Surrogate-model predictions

Ca4Bi2O(001)/HgCdO2(100)
functional: ML-r2SCAN+rVV10
ideal work of separation (W_sep): 1.15 J/m^2

HfN(100)/ZrSi2(021)
functional: ML-r2SCAN+rVV10
ideal work of separation (W_sep): 2.18 J/m^2

Cmcm Zr3AlN(010) on Cmcm YSi(001)
functional: ML-r2SCAN+rVV10
ideal work of separation (W_sep): 2.57 J/m^2

CoSi(100)/Cu2ZnSiTe4(001)
functional: ML-r2SCAN+rVV10
remark: this method failed a lab check: work of separation
ideal work of separation (W_sep): 1.58 J/m^2

Ti3AlC2(0001)/TiAl3(001)
functional: ML-r2SCAN+rVV10
ideal work of separation (W_sep): 4.45 J/m^2

Tm(10-10)/LaMg3(111)
functional: ML-r2SCAN+rVV10
ideal work of separation (W_sep): 1.84 J/m^2

Hf5Te4(100)/InNbO4(110)
functional: ML-r2SCAN+rVV10
remark: this method failed a lab check: work of separation
ideal work of separation (W_sep): 1.7 J/m^2

P-6m2 WN(0001) on F-43m GaSb(111)B
functional: ML-r2SCAN+rVV10
remark: this method failed a lab check: work of separation
ideal work of separation (W_sep): 3.04 J/m^2